Values estimated by a neural network for real and hypothetical materials.

Task: estimate the ML-r2SCAN with HSE06 band edges result for the cobalt interstitial in orthorhombic Ir₂S₃ (iridium sulfide) in Pbcn (remark: further charges may be stable).
Answer: ε(+/0) − Ev 1.20 eV